Surrogate-model predictions

Formula  Functional  Remark  W_sep [J/m²]
Hf2S(0001)/CrN(100) stack  surrogate r2SCAN+rVV10  this method failed a lab check: work of separation  3.23